Wherever a method is named below, the value is a machine-learned estimate of what it would give, not a calculation or measurement. Some random noise has been added.

The ML-HSE06 data give the defect binding energy (pair and separate parts all uncharged, positive means bound) for the first-neighbour pair formed by Bi occupying one O site and a single Cu atom replacing Ge in rutile GeO2 as about 5.2 eV.
With ML-r2SCAN+rVV10, the interfacial work of separation (both surfaces relaxed, impurity retained by the one that binds it more strongly) for rock salt-type VC(110) covered first with H at an areal density of 7.6 nm^-2 and then with Sn(100) (remark: this method has passed no lab check, and failed one on pairs that react) is 1.1 J/m2.
System: a substitutional Zn atom at the junction of Ca and Si(111) (remark: an idealized interface); functional: ML-r2SCAN; segregation energy (final minus initial energy as the dopant leaves the semiconductor interior for the best interface site): -1.23 eV.
For an extra Pd atom between lattice sites where NiGe (MnP type) meets SiGe(110) (remark: an idealized interface), ML-r2SCAN gives the segregation energy per dopant atom as about -1.82 eV.
ML-HSE06 predicts the neutral complex binding energy for the nearest-neighbour pair of F occupying one Si site and substitutional vanadium on the Si site in Si (Fd-3m) to be 2.2 eV.
Turning to one B atom in an interstitial position bound to a vacancy with one N on neighbouring lattice sites in germanium, the ML-HSE06 interstitial detachment energy (cost of moving the added interstitial far from the cluster, all species neutral) amounts to 4.6 eV.
For the Ru(0001)-on-fluorite-type CaF2(111) interface carrying Al at a coverage of 0.92 ML (remark: this method failed a lab check: a work of adhesion's change between two substrates), ML-r2SCAN+rVV10 gives the work of separation as 0.6 J/m2.
With exchange and correlation described by ML-r2SCAN, the bulk-to-interface transfer energy (dopant energy at the best interface site minus that in the semiconductor) for an interface between Zn (hcp) and Si(110) containing the Au interstitial (remark: an idealized interface) is -2.6 eV.
With ML-HSE06, the overall binding energy for a monovacancy with one B and three Mg substituted in its first shell in germanium (remark: all defects neutral) is about 3.0 eV.
Our ML-HSE06 estimate of the pair binding energy (neutral charge states, negative if unbound) for the N_i defect as a nearest neighbour of substitutional Mg on the Ti site in rutile TiO2 is 1.8 eV.
As for Tl(0001) bonded to TaSi2(10-11) (C40 structure) with a sheet density of 3.4e14 S atoms per cm² in between (remark: this method has passed no lab check, and failed one on pairs that react), the work of separation (relaxed, with the impurity staying on whichever surface gives the lower energy) with ML-r2SCAN+rVV10 comes out at about 0.8 J/m².
The ML-HSE06 result for the defect-pair binding energy (all species neutral, positive for attraction) of the first-neighbour pair formed by substitutional Se on the Si site and substitutional Pt on the Ge site in SiGe (F-43m) is about 1.79 eV.
